- a-Al$_{0.8}$Sn$_{0.2}$O$_{1.6}$ on top of InGaP$_{2}$: ML-r2SCAN with hybrid band edges (remark: a learned potential made the glass; this method failed a lab check) conduction-band offset ΔE$_{c}$ (Al$_{0.8}$Sn$_{0.2}$O$_{1.6}$ relative to InGaP$_{2}$) 0.79 eV
- a-B$_{0.7}$Hf$_{0.3}$ON$_{0.43}$ on top of GaN: ML-r2SCAN with hybrid band edges (remark: a learned potential made the glass; this method failed a lab check) conduction-band offset ΔE$_{c}$ (B$_{0.7}$Hf$_{0.3}$O$_{1}$N$_{0.43}$ relative to GaN) 2.89 eV
- a-Si$_{0.8}$Ti$_{0.2}$O$_{1.71}$N$_{0.19}$ on top of 4H-SiC: ML-r2SCAN with hybrid band edges (remark: a learned potential made the glass; this method failed a lab check) conduction-band offset ΔE$_{c}$ (Si$_{0.8}$Ti$_{0.2}$O$_{1.71}$N$_{0.19}$ relative to 4H-SiC) 1.39 eV
- a-BO$_{1.09}$N$_{0.27}$ on top of InP: ML-r2SCAN with hybrid band edges (remark: a learned potential made the glass; this method failed a lab check) conduction-band offset ΔE$_{c}$ (B$_{1}$O$_{1.09}$N$_{0.27}$ relative to InP) 4.70 eV